# Estimates from a network trained on simulations for possibly hypothetical materials

double perovskite TaFeCa<sub>2</sub>O<sub>6</sub>, Ca vacancy hopping, ion charge: 2, path: the easiest
functional: ML-r2SCAN+U on a learned potential's paths
migration barrier: 3.0 eV